Within ML-r²SCAN, Hf3Ga3Zn2 in Cmcm is found to have an imaginary part of the dielectric constant due to interband transitions at 0.5 eV of 56. tetragonal Mg3Co4Ni9Rh3 in I4/mmm was studied in ML-r²SCAN, where its imaginary part of the dielectric constant due to interband transitions at 0.5 eV equals 103. rhombohedral Sr3Mg2Al7 in R-3m was studied in ML-r²SCAN, where its imaginary part of the dielectric constant due to interband transitions at 0.5 eV equals 78. monoclinic Y3In2Ga4 in C2/m was studied in ML-r²SCAN, where its imaginary part of the dielectric constant due to interband transitions at 0.5 eV equals 24.3. rhombohedral ScPd4Zn2Al in R-3m was studied in ML-r²SCAN, where its imaginary part of the dielectric constant due to interband transitions at 0.5 eV equals 63. orthorhombic Nb2In2Pt2CN in Cmm2 was studied in ML-r²SCAN, where its imaginary part of the dielectric constant due to interband transitions at 0.5 eV equals 44.3. Within ML-r²SCAN, trigonal Ba2Rh3ZnGe4 in P-3m1 is found to have an imaginary part of the dielectric constant due to interband transitions at 0.5 eV of 60. Within ML-r²SCAN, orthorhombic La2Si3 in Cmce is found to have an imaginary part of the dielectric constant due to interband transitions at 0.5 eV of 56. hexagonal Y4InN3 in P63/mmc was studied in ML-r²SCAN, where its imaginary part of the dielectric constant due to interband transitions at 0.5 eV equals 10.7. Within ML-r²SCAN, cubic ScAg2Zn in Fm-3m is found to have an imaginary part of the dielectric constant due to interband transitions at 0.5 eV of 68. Within ML-r²SCAN, tetragonal Zr5In5Co2Bi2 in I4/mcm is found to have an imaginary part of the dielectric constant due to interband transitions at 0.5 eV of 43.5. Mg3Zr2NbTa6 in P1 was studied in ML-r²SCAN, where its imaginary part of the dielectric constant due to interband transitions at 0.5 eV equals 109.